# Machine-learning estimates for materials that may not exist (not simulated directly)

- UAl2 [Fd-3m, no. 227]: ML-r2SCAN shear modulus 65 GPa
- Ag2MoKr2O2F8 [C2, no. 5]: ML-r2SCAN+rVV10 shear modulus 7.4 GPa